Estimates, from a fitted model

# ML-estimated lattice constant [Å]; ML-estimated mean atomic volume [Å³]; ML-estimated hardness [GPa]; ML-estimated shear modulus μ [GPa]; ML-estimated point of fusion [K]
H3Ni4B4C3 (space group I4/mmm, No. 139) | 3.504, 7.47, 10.4, 76, 1221
Zr2AgSb3 (space group P-4m2, No. 115) | 3.952, 23.4, 2.95, 40, 1474
RbCaBe2Fe2O6F (space group P-31c, No. 163) | 5.301, 12.72, 5.9, 43, 1517
Be0.98O0.02 (space group P63/mmc, No. 194) | 2.760, 8.13, 5.6, 150, 1721
Hf0.86Zr0.14N0.97O0.01 (space group Fm-3m) | 5.008, 11.59, 25.0, 170, 3466
Mg0.95Zn0.05As2 (space group I4122, No. 98) | 8.32, 23.7, 3.55, 20, 1010
Ba0.5Mg0.5RuO3 (space group R-3c, No. 167) | 6.58, 12.20, 9.1, 55, 1623
Sr9In38 (space group P63/mmc, No. 194) | 4.939, 28.2, 1.43, 13, 791
ScAg3 (space group Pm-3m) | 4.331, 17.90, 1.51, 32, 1288
LiCrBr3 (space group I4/mcm, No. 140) | 7.48, 24.5, 1.27, 10, 803
trirubidium phosphide (Rb3P) (space group P63/mmc, No. 194) | 6.093, 41.0, 0.62, 5.3, 870
O3CoFeZn (space group Pm-3m, No. 221) | 3.501, 10.37, 5.2, 52, 1579
TmIrBOs (space group P4/nmm, No. 129) | 7.50, 14.57, 10.8, 90, 2196
Ba7BrF6 (space group P-6, No. 174) | 6.77, 27.2, 1.69, 17, 1289
Rb2SbO6 (space group I41/amd) | 6.81, 17.22, 1.39, 13, 976
GeSI (space group I4/mmm, No. 139) | 5.975, 30.8, 0.89, 9, 655
CsRb2GaCl6 (space group Fm-3m, No. 225) | 10.90, 31.6, 0.81, 6.5, 822
Ba4SbAsO (space group I4mm) | 5.188, 34.0, 2.23, 21, 1522
Nd4P3 (space group I-43d, No. 220) | 8.54, 24.9, 4.88, 38, 2148
Cr0.8Si0.2N (space group Fm-3m, No. 225) | 5.385, 8.88, 21.4, 160, 2274
ErTa4C4 (space group I4/m) | 7.42, 12.86, 15.7, 150, 3134
ordered Zr0.75Ti1.25Ni4As3 (space group P-62m, No. 189) | 7.98, 13.72, 6.8, 66, 1475
Sr0.4Ca0.6Fe2As2 (space group I4/mmm, No. 139) | 3.927, 18.05, 3.78, 33, 1506
Mn2Nb3O14Y3 (space group R-3m, No. 166) | 5.883, 12.39, 8.0, 67, 1856
Nb(TiGa)6 (space group P6/mmm, No. 191) | 6.203, 16.15, 7.2, 80, 1726
CFe2PrSi2 (space group P4/mmm, No. 123) | 4.274, 14.15, 9.1, 90, 1725
LaAl0.43Ni4.57 (space group P6/mmm, No. 191) | 5.151, 14.58, 5.6, 58, 1572
Ir6Ni16Si7 (space group Fm-3m, No. 225) | 8.65, 11.65, 6.9, 80, 1509
Sr3Ta2CdO9 (space group P-3m1, No. 164) | 5.421, 13.67, 7.8, 60, 2107
EuAl5Ni (space group P4/mmm, No. 123) | 4.826, 18.19, 5.2, 58, 1423
La1.4Sr0.368Ba0.432Mg0.8Zn2O7 (space group I4/mmm, No. 139) | 4.268, 12.91, 6.7, 63, 1685
Ag9NdTe6 (space group I4/m) | 11.58, 24.9, 0.91, 15, 1192